Approximate values: calculated results with some random noise added.

Evaluating the binding energy Eb for Ta_Hf⁻ + Zr_Hf⁰ ⇌ (Ta_Hf-Zr_Hf)⁻ (energy released on pairing) for a tantalum–zirconium defect pair (Ta_Hf–Zr_Hf) in polar orthorhombic HfO2 (Pca21) with approximate HSE gives about 0.02 eV.
Using approximate r²SCAN, we find that the binding energy Eb for N_S⁻ + Va_W²⁻ ⇌ (N_S-Va_W)³⁻ (energy released on pairing) for a nitrogen–vacancy defect pair (N_S–Va_W) in tungstenite (WS2) (P63/mmc) (remark: N_S–v_W(-3) may not be converged) is about -0.8 eV.
The approximate HSE number for the binding energy Eb for Fermi level in the middle of the gap (energy released on pairing) of an iron–indium defect pair (Fe_Ga–In_Ga) in wurtzite GaN is -0.28 eV.
The approximate r²SCAN prediction for the binding energy Eb for S_N⁺ + Va_Ga²⁻ ⇌ (S_N-Va_Ga)⁻ (energy released on pairing) of a sulfur–vacancy defect pair (S_N–Va_Ga) in wurtzite GaN (P63mc) (remark: S_N–v_Ga can rearrange into a lower defect) is about 2.96 eV.
The approximate HSE value of the binding energy Eb for Fermi level in the middle of the gap (energy released on pairing) for a sodium–hydrogen defect pair (Na_Sr–H_i) in tetragonal TiSrO3 (I4/mcm) (remark: sensitive to the host's soft mode; the perfect host can distort, which the reference lacks) is about 0.13 eV.
We consider a tungsten–vacancy defect pair (W_In–Va_Ga) in ZnGaInO4 (P2/m, ordered mixed crystal) (remark: W_In–v_Ga can rearrange into a lower defect; W_In(+3) may not be converged; v_Ga(-2) can rearrange into a lower defect; v_Ga can rearrange into a lower defect), for which the approximate PBE0 binding energy Eb for W_In³⁺ + Va_Ga²⁻ ⇌ (W_In-Va_Ga)⁺ (energy released on pairing) is about 1.80 eV.
Q: What is the approximate HSE binding energy Eb for Fermi level at the conduction band minimum (energy released on pairing) for an aluminum–lithium defect pair (Al_Mg–Li_Mg) in periclase (MgO)? A: about 0.43 eV.
